Estimates, from a fitted model

Each compound, then its ML-estimated rigidity modulus [gigapascals]
LiDy2NbCr2O9 86
Zn2SnGeP4 45.7
As9Mo4Co 90
Dy2Co7P3 80
Ni2AgC 53
Tm2BaAl2O7 96
CsP2AlO7 38.5
AsIn6 12.3
Mo2GeN 117
Al(RuZn)2 81
Rb1.95Cs0.05ZrF6 13.2
Co2.3Ti0.7Si2 108
Hf4ZrIn7 52
MoCl4 9.4
Ti0.97Zr0.03C 189
Ti4InN3 115